Machine-learning estimates for known or invented materials (not calculations).

* Na2Li6Se3S (R3): ML-r2SCAN meta-GGA m_h* 1.4 m₀
* BiTh2N2 (#139), nitrogen vacancy migration, path: the easiest: ML-r2SCAN on a learned potential's paths E_mig 1.2 eV
* LiCdZn2AlS5 (#2): ML-HSE06 hybrid DFT estimated VBM–CBM gap 3.6 eV
* La12Ni6Al (#204): ML-r2SCAN meta-GGA enthalpy of formation -0.2 eV per atom
* mercury diiodide (#137): ML-HSE06 hybrid DFT electronic contribution to the dielectric constant 5.2
* Mg3Re2HgO11 (#164): ML-G0W0 with spin-orbit coupling estimated VBM–CBM gap 4.3 eV
* KNaTa2Si4O14 (#7): ML-r2SCAN meta-GGA G-modulus 53 GPa
* ZrAuGa(10-10) (#187): ML-r2SCAN meta-GGA surface energy 1.9 J/m^2
* Zr3Cu3Sb4 (#220), aluminum on the zirconium site (AlZr), in the growth limit that most favours this defect: ML-r2SCAN with HSE06 band edges (remark: further charges may be stable) energy of defect formation with the Fermi level at the gap centre 1.5 eV
* GaSb/In0.75Al0.25As0.5625P0.4375 on InP(001): ML-HSE06 with spin–orbit coupling (remark: this method failed a lab check) VBM of GaSb relative to In0.75Al0.25As0.5625P0.4375 1.1 eV
* Hf2AlC (P63/mmc): ML-r2SCAN meta-GGA enthalpy of formation -0.8 eV per atom
* BaSrSnSe5 (P21212): ML-r2SCAN+rVV10 enthalpy of formation -1.4 eV per atom